Estimates, from a fitted model

For each compound: ML-estimated elastic stiffness constant C11 [GPa]; ML-estimated Debye characteristic temperature [K]; ML-estimated incompressibility [GPa]; ML-estimated volume per atom V₀ [Å³]
Ag0.96Zn0.04: 128 230 103 16.94
Al8 Cr5 Eu3: 130 360 70 18.86
La21Fe8Lu7C12: 99 210 60 23.5
Ce2GeI2: 59 150 23.0 36.0
Zn0.33Fe0.67: 199 390 128 12.68
Fe0.8Co5.72Rh0.6W0.88: 294 440 226 11.69
F4 Na1 Tb1: 129 380 78 12.92
Ge1 Mo1 V1: 344 490 206 14.45
Fe0.9Al1.1: 216 550 145 13.01
In2 Zn17: 126 290 70 16.07
B2 Pd1: 327 490 225 9.31
Co2.04Fe1.07Al0.2225B0.6675: 299 480 230 10.32
Pd0.95Rh0.05: 242 280 193 14.83
B2 Er1 N1 Ni2: 325 440 205 10.50
PrNO4: 109 350 75 12.93
BaBrF0.25H0.75: 61 210 34.0 25.6
Cu2 O5 S3: 68 340 42.2 13.60
Lu6 O10 Se3 Si2: 222 330 128 14.34
ZnS0.08O0.92: 181 410 132 12.64
Br2 Cd1 Cl2 Rb2: 36.9 160 18.5 32.9
Co0.08Fe0.92: 219 440 157 11.84
Zn0.75In0.25: 98 220 64 17.54
Cs5Te3: 24.0 110 12.5 49.0
Sb0.98Ce0.02Te1.85: 68 160 35.0 32.2